Estimates from a network trained on simulations for known or invented materials (not simulated directly).

With ML-HSE, we obtain for a v_Pd center in WPdRaO₆ (P312) (remark: further charges may be stable) a trap level Et − Ev (+/0) of 1.01 eV.
Calculations on amorphous Ga74S26 with ML-HSE (remark: a learned potential made the glass) yield an estimated Eg (without band tails) of 2.10 eV.
With ML-r2SCAN+U, we obtain for Mn3Rh7S19 (R-3c) a heat of formation of -0.60 eV atom⁻¹.
Calculations on LaAl4 (I4/m) with ML-PBEsol+SOC yield a ρ(300 K) of 24.1 μΩ·cm.